Output of a DFT surrogate (not first-principles results):

[ML-DFT-r2SCAN] NaInO2 (C2/c): electron polaron mass = 0.371 m₀
[ML-DFT-r2SCAN] Ca5La2O8 (Immm): electron polaron mass = 1.50 m₀
[ML-DFT-r2SCAN] Tl2In4Bi3O9F9 (Pbcm): electron polaron mass = 0.98 m₀
[ML-DFT-r2SCAN] Ba2SrHf2O7 (I4/mmm): electron polaron mass = 1.40 m₀
[ML-DFT-r2SCAN] Na2PdS2 (Cmc21): electron polaron mass = 1.17 m₀
[ML-DFT-r2SCAN] BiPO4 (P3121): electron polaron mass = 4.2 m₀
[ML-DFT-r2SCAN] SrSn2O6 (P-31m): electron polaron mass = 0.98 m₀
[ML-DFT-r2SCAN] ThU3GeSe4S3 (Pca21): electron polaron mass = 1.33 m₀